Crystal; Symmetry; System; Method; WF [eV]
WFe2Ga6Nb2Hf3(100) surface; I4/m; -; ML-r2SCAN meta-GGA; 4.30
BiCoAg(010) surface; Pnma; -; ML-GGA-PBEsol; 4.24
EuZnP; P63/mmc; (0001) surface; ML-r2SCAN meta-GGA; 2.27
CuLa2Si2(31-1) surface; C2/m; -; ML-r2SCAN meta-GGA; 3.15